ML estimates for materials that may not exist (not first-principles results):

ML-DFT (r2SCAN) run on Hf3Ru4Pb in Pmmm, #47 finished: maximum plasma frequency = 2.84 eV
ML-DFT (r2SCAN) run on LaMgPdGa2 in Imm2 finished: maximum plasma frequency = 4.80 eV
ML-DFT (r2SCAN) run on Co2ZrNi2 in R-3m finished: maximum plasma frequency = 3.15 eV
ML-r²SCAN+rVV10 run on MgTi5Te6 in Imm2 finished: maximum plasma frequency = 0.91 eV
ML-DFT (r2SCAN) run on Hf2OIn in P4/mmm, #123 finished: maximum plasma frequency = 4.71 eV
ML-DFT (r2SCAN) run on La4Ru2Ag in Cc finished: maximum plasma frequency = 1.61 eV
ML-DFT (r2SCAN) run on PdNi3Mg4 in P4/mmm finished: maximum plasma frequency = 5.85 eV
ML-DFT (r2SCAN) run on BaAg3Al4 in P4/mmm, #123 finished: maximum plasma frequency = 6.44 eV
ML-DFT (r2SCAN) run on DyMnB4 in I4/mmm, #139 finished: maximum plasma frequency = 2.00 eV
ML-DFT (r2SCAN) run on SrLa8Ir4 in Pmm2, #25 finished: maximum plasma frequency = 2.03 eV
ML-r²SCAN+rVV10 run on HgTe3Pt6C3 in Pmma, #51 finished: maximum plasma frequency = 4.18 eV
ML-DFT (r2SCAN) run on MnRh4Al3 in Pmmm, #47 finished: maximum plasma frequency = 4.14 eV